Estimated by a model fitted to DFT

{"formula": "cubic diamond (carbon)", "case": "carbon vacancy adjacent to lithium in an interstitial position", "xc": "ML-predicted HSE06 hybrid DFT", "binding energy (neutral defects, > 0 is attractive) [eV]": 7.14}
{"formula": "α-Al2O3", "sg": "R-3c", "case": "Cl on O's site next to interstitial N", "xc": "estimated HSE06 hybrid DFT", "remark": "shallow levels aren't counted", "triple donor level (+2/+3) above E_v [eV]": 1.09}
{"formula": "HZO", "sg": "Pc, no. 7", "case": "gallium substituting for zirconium adjacent to rhenium substituting for hafnium, ordered alloy", "xc": "estimated HSE06 hybrid DFT", "binding energy ((Ga_Zr–Re_Hf)⁻⁵ from Ga_Zr⁻¹ + Re_Hf⁻⁴, > 0 is attractive) [eV]": -0.26}
{"formula": "Si", "sg": "Fd-3m", "case": "vanadium migration by the interstitial mechanism, diamond-cubic, charge +3", "xc": "ML-r2SCAN meta-GGA", "migration barrier [eV]": 1.33}